Estimates for ideal, clean interfaces

I4/mcm CuAl2(110) on P-3m1 MgCl2(0001)
functional: ML-estimated r²SCAN+rVV10
remark: this method failed a lab check: work of separation
work per unit area to separate the interface into two free surfaces: 0.26 J/m²

P63/mmc Ti(0001) on Pnma K2SO4(001)
functional: ML-estimated r²SCAN+rVV10
remark: this method failed a lab check: work of separation
work per unit area to separate the interface into two free surfaces: 0.57 J/m²